Formula; Space group; System; Functional; Result
V7Fe7CoSeO28; I212121; (012) surface, from the bulk band edges; ML-HSE06; ionization energy 7.67 eV
F₂₄InNa₆RbZn₈; #146; -; ML-r2SCAN+rVV10; mean electron mass 0.75 m_e
Mn2AgAu9; P4/mmm; (212) surface; ML-r²SCAN; work function 4.80 eV
Al₃InRhS₇; #1; -; ML-HSE06; electronic permittivity 5.77